the ZrRh/a-HfO2 interface was studied in ML-r²SCAN (remark: a learned potential made the glass; this method failed a lab check), where its effective metal work function equals 3.66 eV.
Within ML-r²SCAN, AgAu on amorphous HfO2 (remark: a learned potential made the glass; this method failed a lab check) is found to have an effective metal work function of 4.37 eV.